Q: What does ML-r2SCAN give for Au₄Y₃Si₂ (No. 12)?
A: The bandwidth of hyperbolic dispersion is 0.000 eV.

Task: estimate the ML-r2SCAN result for CoMg₂SrGe (No. 2).
Answer: bandwidth of hyperbolic dispersion 0.000 eV

Task: estimate the ML-r2SCAN result for Ga₉Al₂Sr₃ (No. 71).
Answer: bandwidth of hyperbolic dispersion 0.000 eV

Task: estimate the ML-r2SCAN result for Ga₂AuNiBa (No. 129).
Answer: bandwidth of hyperbolic dispersion 0.000 eV

Task: estimate the ML-r2SCAN result for Ca₉Tm₉Ag₆Ge₉Pd (No. 164).
Answer: bandwidth of hyperbolic dispersion 0.000 eV

Q: What does ML-r2SCAN+rVV10 give for AuZnCu4 (C2/m)?
A: The bandwidth of hyperbolic dispersion is 0.000 eV.

Q: What does ML-r2SCAN give for Co₂Ge (No. 139)?
A: The bandwidth of hyperbolic dispersion is 0.000 eV.

Q: What does ML-r2SCAN give for Au₃Ir₄InHf₃ (No. 12)?
A: The bandwidth of hyperbolic dispersion is 0.000 eV.

Q: What does ML-r2SCAN+rVV10 give for Y₂BiPd₄N (No. 10)?
A: The bandwidth of hyperbolic dispersion is 0.000 eV.

Q: What does ML-r2SCAN give for GaIr₅ (No. 65)?
A: The bandwidth of hyperbolic dispersion is 0.000 eV.

Q: What does ML-r2SCAN give for LaIr2SiP (I4mm)?
A: The bandwidth of hyperbolic dispersion is 0.000 eV.

Task: estimate the ML-r2SCAN result for Ga₂Ti₃PtCa₃ (No. 189).
Answer: bandwidth of hyperbolic dispersion 0.000 eV